Machine-learning estimates, not calculations

| compound | method | remark | work of separation W_sep [J/m^2] |
|---|---|---|---|
| B2 YAg (110)/C49 ZrSi2 (010) | estimated r2SCAN+rVV10 | - | 3.21 |
| hexagonal NiSb (10-10)/tetragonal YSi2 (001) | estimated r2SCAN+rVV10 | - | 1.29 |
| tetragonal ZrSiS (001)/L12 NbIr3 (100) | estimated r2SCAN+rVV10 | - | 2.5 |
| Nb (110)/tungsten carbide-type MoC (10−10) stack | estimated r2SCAN+rVV10 | this method has passed no lab check, and failed one on pairs that react | 5.99 |
| CrB-type NiB (010)/orthorhombic Sr3P4 (010) | estimated r2SCAN+rVV10 | this method failed a lab check: work of separation | 1.25 |
| I-4 Zr3Te(110) on Pm-3m CoGa(110) | estimated r2SCAN+rVV10 | - | 3.85 |
| fcc Cu (111)/rhombohedral TlBiS2 (10-11) | estimated r2SCAN+rVV10 | this method failed a lab check: work of separation | 1.29 |
| P4mm BaTiO3(110) on I-42d AgGaSe2(110) | estimated r2SCAN+rVV10 | - | 1.02 |